Crystal  Theory  Remark  n-type barrier height [eV]
Ge(111) contacted by PtCoO2  ML-r²SCAN with HSE06 band edges  this method failed a lab check  0.36